Sr3Ca3Ge8Pt8 (space group R3m, No. 160); ML-r2SCAN meta-GGA; optical dielectric constant (real part, 633 nm): -4.0
C24H20BK (space group I-42m); ML-r2SCAN+rVV10 and r2SCAN; hydrostatic charge coefficient dh (absolute value): 0.00 pC/N
Ba2YIO5 (space group Imma, No. 74); ML-r2SCAN meta-GGA; constant-volume specific heat (Cv, 298 K): 0.337 J g⁻¹ K⁻¹
Ca2Al2Zn5AgAu (space group I-4m2, No. 119); ML-r2SCAN meta-GGA; product of bulk resistivity and mean free path (ρ0λ) along the optimal axis: 10.4 ×10⁻¹⁶ Ω m²
La-Sc-Rh compound La2Sc3Rh2 (space group C2/m, No. 12); ML-r2SCAN meta-GGA; product of bulk resistivity and mean free path (ρ0λ) along the optimal axis: 16.3 ×10⁻¹⁶ Ω m²
Zr-Pt-Au compound ZrPt9Au2 (space group P4/mmm, No. 123); ML-r2SCAN meta-GGA; imaginary part of the interband dielectric function at 5 eV: 6.51
Mn3GeB (space group P-1, No. 2); ML-r2SCAN meta-GGA; elastic stiffness constant C11: 223 GPa
cesium aluminum telluride CsAlTe2 (space group I4/mcm, No. 140); ML-r2SCAN+rVV10; cohesive energy with SOC: 3.21 eV atom⁻¹